Machine-learning estimates, not calculations

ML-estimated r2SCAN+rVV10 gives I41/amd Sn(110) on Cmcm LaRh(010) a work of separation W_sep of 2.06 J m-2.
ML-estimated r2SCAN+rVV10 predicts that InPS4 (100) covered by Nb2GaC (0001) (remark: this method failed a lab check: work of separation) has a work of separation W_sep of 3.14 J m-2.
ML-estimated r2SCAN+rVV10 predicts that RhSi (100) covered by Al (111) has a work of separation W_sep of 2.45 J m-2.
ML-estimated r2SCAN+rVV10 gives Pt (111) covered by Tc (10-10) a work of separation W_sep of 5.08 J m-2.
ML-estimated r2SCAN+rVV10 predicts that NdGaO3 (100) covered by K2Se (110) has a work of separation W_sep of 0.98 J m-2.
ML-estimated r2SCAN+rVV10 gives K(110) on LiCl(110) (rock salt structure) (remark: this method failed a lab check: a work of adhesion's change between two substrates) a work of separation W_sep of 0.33 J m-2.
ML-estimated r2SCAN+rVV10 predicts that ZrSiSe (001) covered by Ta2N (10-10) has a work of separation W_sep of 2.36 J m-2.
ML-estimated r2SCAN+rVV10 predicts that Li2Se (110) covered by AgBr (100) has a work of separation W_sep of 0.73 J m-2.
ML-estimated r2SCAN+rVV10 predicts that hexagonal MoTe2 (0001) covered by Cr (100) (remark: this method failed a lab check: work of separation) has a work of separation W_sep of 1.1 J m-2.
ML-estimated r2SCAN+rVV10 predicts that I4/mmm MoSi2(001) on I4/m Ti4O5(100) has a work of separation W_sep of 2.7 J m-2.
ML-estimated r2SCAN+rVV10 predicts that BiI3 (01-12) covered by Pd (110) (remark: this method failed a lab check: work of separation) has a work of separation W_sep of 1.86 J m-2.
ML-estimated r2SCAN+rVV10 predicts that Cs2TeBr6 (100) covered by LaMg (100) (remark: this method failed a lab check: work of separation) has a work of separation W_sep of 1.43 J m-2.
ML-estimated r2SCAN+rVV10 predicts that Zr(0001) on LaAlO3(11−20) (rhombohedral perovskite structure) (remark: this method failed a lab check: a work of adhesion's change between two substrates) has a work of separation W_sep of 2.29 J m-2.
ML-estimated r2SCAN+rVV10 predicts that HfS2 (0001) covered by HoTl (111) (remark: this method failed a lab check: work of separation) has a work of separation W_sep of 1.44 J m-2.
ML-estimated r2SCAN+rVV10 predicts that AuSn4 (010) covered by TiH2 (112) has a work of separation W_sep of 1.28 J m-2.
ML-estimated r2SCAN+rVV10 gives ScPt3 (111) covered by Pt2Ge (11-21) a work of separation W_sep of 3.28 J m-2.